Approximate values: calculated results with some random noise added.

Next is sample 3 of germanium contacted by amorphous Ni0.50Ge0.50 with the Ge atom at site 4 of plane 1 (adjacent to 2 Ni and 2 Ge) replaced by Al, where approximate r²SCAN (VASP, relaxed) puts the n-SBH change at about 0.2 eV.
This section concerns Si substituting for Al or Ga at the Al0.25Ga0.75As/GaAs(001) interface (1.56×10¹⁴ cm⁻²), whose energy with respect to the main interfacial site when replacing gallium in the first atomic layer of GaAs in approximate DFT-r2SCAN is 0.02 eV.
Applied to CaMg2N2(0001)/KTbS2(0001) (remark: 4f levels left out), approximate r²SCAN+rVV10 with HSE06 band edges gives the electron barrier from KTbS2 into CaMg2N2 as -0.2 eV.
With approximate r²SCAN+rVV10 with HSE06 band edges, the hole barrier from Bi2Se3 into In2Se3-tet for the In2Se3-tet/Bi2Se3 vdW heterojunction (remark: unreliable, as it has next to no gap; this method failed a lab check: barrier for holes) is about -0.45 eV.
In this work, the electron barrier from CdS0.5625Te0.4375 into ZnTe for a CdS0.5625Te0.4375/ZnTe heterostructure, strained to GaSb (001) at the approximate HSE06 + SOC level is 1.17 eV.
Approximate r²SCAN+rVV10 puts the work of separation for LiTl(111) deposited on cubic ZrO2(111) (remark: this method failed a lab check: work of separation) at 1.04 J m-2.
At the approximate DFT-r2SCAN level, the E_seg (from bulk Ge) for substitutional N on Ge or Si sites at the Ge/Si(001) interface (1.69×10¹⁴ cm⁻²) (remark: another sort of site lies lower) is about -0.41 eV.
If approximate DFT-HSE06 is used for the vacancy–hydrogen complex (V_O–H_i) in alpha-aluminum oxide (R-3c), the resulting metastable charge-state transition level (-/2-) under the CBM is about 0.63 eV.
The approximate DFT-r2SCAN result for the shift in band alignment of germanium with respect to Si0.25Ge0.75 of the Ge/Si0.25Ge0.75(001) heterojunction with an interfacial Ge or Si atom replaced by Pb (0.79×10¹⁴ cm⁻²) (remark: the alloy is an ordered stand-in) is -0.02 eV.
Approximate DFT-HSE06 puts the ΔE (main interface site → interstitial site in bulk GaAs) for an interstitial chlorine atom at the interface of AlAs grown on (001)-oriented GaAs (1.56×10¹⁴ cm⁻²) at about 0.45 eV.
For Al on Y's site next to interstitial O in cubic Y2O3 (Ia-3), the binding energy (> 0 is attractive) for neutral pair from neutral constituents expected from approximate DFT-HSE06 is 0.14 eV.
The approximate DFT-r2SCAN upper bound on the 3D migration barrier for Pd_i diffusion in ordered zinc blende In0.5Ga0.5As (P-4m2, q = 0) is 0.28 eV.
